Surrogate-model predictions

crystal; case; theory; remark; result
low quartz (SiO2); Cu_i-Na_i complex; surrogate HSE06; shallow levels aren't counted; transition level above valence band (+2/0) 4.46 eV
monoclinic HfO2; vacant Hf site beside Ba in place of one Hf atom; ML-HSE06; shallow levels aren't counted; transition level above valence band (-4/-6) 3.08 eV